According to ML-r²SCAN+rVV10, In(101)/monolayer MoTe2 has an unrelaxed separation energy per unit area of 0.4 J/m². At the ML-r²SCAN level, amorphous Ta51Si49 oxynitride with 12% N (remark: a learned potential made the glass) shows a ΔE_f of -2.7 eV atom⁻¹. According to ML-r²SCAN+U, Tl and O on each other's sites in Tl12Ti5O16 (space group I23) (charge: 0) has an energy cost of swapping two nearby atoms of 3.7 eV. At the ML-r²SCAN on a learned potential's paths level, Sc vacancy (v_Sc) diffusion in trigonal Sc10GeAs7P2 (space group P3m1, #156) (path: the easiest) shows an activation barrier for hopping of 1.7 eV. According to ML-HSE06 + spin-orbit coupling, the AlP0.375Sb0.625/AlAs0.3125Sb0.6875 heterojunction, pseudomorphic on InP(001) (remark: this method failed a lab check) has a conduction band offset ΔE_c (positive if lower in AlP0.375Sb0.625) of 0.2 eV. At the ML-r²SCAN on a learned potential's paths level, N vacancy (v_N) diffusion in tetragonal AuSiNS (space group I4/mmm, #139) (path: the easiest) shows an activation barrier for hopping of 1.9 eV. According to ML-r²SCAN+rVV10, tetragonal CsLi2Te9As7 (space group I4_1/amd, #141) has a predicted band gap of 0.8 eV. According to ML-r²SCAN+rVV10, monoclinic RbSeO2F (space group Cm, #8) has an effective mass of electrons of 1.2 m_e. At the ML-HSE06 + spin-orbit coupling level, the InAs0.8125P0.1875/Hg0.5Mg0.5S heterojunction, pseudomorphic on InAs0.1875P0.8125(001) (remark: this method failed a lab check) shows a conduction band offset ΔE_c (positive if lower in InAs0.8125P0.1875) of 0.2 eV. At the ML-r²SCAN level, hexagonal Sc6MgBi2 (space group P-62m, #189) shows a bulk elastic modulus of 62 GPa. At the ML-r²SCAN level, TlSn2O2 (space group I4/mmm) shows an enthalpy of formation of -1.0 eV atom⁻¹. According to ML-r²SCAN, Fe8Al7 (space group Im-3m) has a predicted band gap of 0.0 eV.